Estimates, from a fitted model

For each compound: ML-estimated Debye temperature [kelvin]; ML-estimated formation enthalpy per atom [eV/atom]; ML-estimated highest optical phonon frequency [cm-1]; ML-estimated volume per atom V₀ [Å³]; ML-estimated Vickers hardness [HV]
Ni<sub>6</sub>W<sub>6</sub>O: 400, -0.19, 404, 12.66, 1200
BaCo<sub>2</sub>: 170, 0.14, 240, 20.5, 230
RhIn<sub>2</sub>: 270, -0.41, 213, 19.42, 390
SrP<sub>4</sub>Sb<sub>12</sub>: 210, -0.14, 274, 27.9, 230
LiSb: 220, -0.44, 280, 22.5, 140
Y<sub>0.98</sub>Tb<sub>0.02</sub>: 240, -0.09, 153, 33.3, 42
FeH6S4: 280, -0.32, 2553, 13.85, 140
Ni<sub>0.99</sub>Ca<sub>0.01</sub>Se<sub>2</sub>: 300, -0.37, 263, 17.82, 380